A fitted model's guesses for materials that may not exist (not simulated directly)

ML-r2SCAN+rVV10 run on Cmce BaSiN₂(010) with a C2/m MnPS₃(001) overlayer (remark: this method failed a lab check) finished: work of separation = 0.5 J/m²